Machine-learning estimates, not calculations

CaMoO4(101) covered by HfGe2(010) | estimated r²SCAN+rVV10 (remark: this method failed a lab check: work of separation) | work of separation: 0.94 J m-2
R-3m RbDyO2(10-14) on R-3m Bi2Te2Se(0001) | estimated r²SCAN+rVV10 | work of separation: 0.37 J m-2
ZnGa2O4(111) covered by MgPd(111) | estimated r²SCAN+rVV10 (remark: this method failed a lab check: work of separation) | work of separation: 3.02 J m-2
CaMg2N2(0001) covered by HfS2(0001) | estimated r²SCAN+rVV10 | work of separation: 0.84 J m-2
DyH2(111) covered by BaAg5(11-21) | estimated r²SCAN+rVV10 | work of separation: 1.41 J m-2
RbIO3(11-20) covered by Cu(111) | estimated r²SCAN+rVV10 (remark: this method failed a lab check: work of separation) | work of separation: 0.79 J m-2
Pt6Si5(001) covered by HfW2(111) | estimated r²SCAN+rVV10 | work of separation: 5.21 J m-2
P63/mmc Cr2AlC(0001) on I4/mmm TiAl3(112) | estimated r²SCAN+rVV10 | work of separation: 5.13 J m-2
Nb3Te(100) covered by YIr2(100) | estimated r²SCAN+rVV10 | work of separation: 5.02 J m-2
BaSe(100) covered by Al(110) | estimated r²SCAN+rVV10 (remark: this method failed a lab check: work of separation) | work of separation: 0.51 J m-2
PbTi3O7(100) covered by HfSi(110) | estimated r²SCAN+rVV10 (remark: this method failed a lab check: work of separation) | work of separation: 1.19 J m-2
Na2S(111) covered by CdTe(111)A | estimated r²SCAN+rVV10 | work of separation: 0.65 J m-2
C2/c CaAl4O7(100) on R-3m KDyS2(10-14) | estimated r²SCAN+rVV10 | work of separation: 0.82 J m-2
Ti3InN(100) covered by Cs(100) | estimated r²SCAN+rVV10 | work of separation: 0.63 J m-2
Fm-3m TiC(100) on P-3m1 Hf2N2S(0001) | estimated r²SCAN+rVV10 (remark: this method failed a lab check: work of separation) | work of separation: 1.79 J m-2
P63/mmc Hf2S(0001) on P-4m2 AlInP2(112) [zincblende (110)] | estimated r²SCAN+rVV10 (remark: this method failed a lab check: work of separation) | work of separation: 2.79 J m-2
SiO2(100) [P41212] covered by Ho2O2Se(0001) | estimated r²SCAN+rVV10 | work of separation: 2.49 J m-2
Nb6C5(110) covered by CuAl2(110) | estimated r²SCAN+rVV10 | work of separation: 2.89 J m-2
P63/mcm Zr5Si3(10-10) on Pm-3m NiAl(110) | estimated r²SCAN+rVV10 | work of separation: 3.49 J m-2
CaI2(0001) covered by Ca(111) | estimated r²SCAN+rVV10 (remark: this method failed a lab check: work of separation) | work of separation: 0.19 J m-2
Cu2ZnSiS4(010) covered by CuSbS2(001) | estimated r²SCAN+rVV10 | work of separation: 0.85 J m-2
Fd-3m NdMg2(111) on I41/amd Sn(110) | estimated r²SCAN+rVV10 | work of separation: 2.17 J m-2
AlInAs2(112) [zincblende (110)] covered by BaBiO3(111) | estimated r²SCAN+rVV10 | work of separation: 1.92 J m-2
K2PdCl4(001) covered by FeNi3(100) | estimated r²SCAN+rVV10 (remark: this method failed a lab check: work of separation) | work of separation: 0.29 J m-2